{"compound": "Ca3Ni4In2", "space_group": "C2/m", "system": "(001) facet", "method": "ML-DFT (r2SCAN)", "vacuum work function [eV]": 2.83}
{"compound": "SrSnMnTe3", "space_group": "Cmcm", "method": "ML-r2SCAN+rVV10 and PBEsol+U", "static k value": 36.8}
{"compound": "Ce3InTe2", "space_group": "C2/m", "method": "ML-hybrid DFT (HSE06)", "predicted band-gap energy [eV]": 0.00}
{"compound": "Y3Ni2Cu", "space_group": "P4/mmm", "system": "(104) facet", "method": "ML-DFT (r2SCAN)", "r2SCAN Ead(CO) [eV]": -2.32}
{"compound": "CuMgO2", "space_group": "I4_1/amd", "method": "ML-hybrid DFT (HSE06)", "electronic dielectric constant": 4.30}
{"compound": "monolayer α-In2Se3 (octahedral In down) on an Ir(110) electrode", "method": "ML-r2SCAN+rVV10", "ideal work of separation (unrelaxed) [J/m²]": 2.52}
{"compound": "PdNbS4", "space_group": "I4_1md", "system": "(112) facet", "method": "ML-r2SCAN+rVV10", "γ_surf [J/m²]": 0.46}
{"compound": "SrSnMoO6", "space_group": "P-3", "method": "ML-DFT (r2SCAN)", "E_f [eV per atom]": -2.32}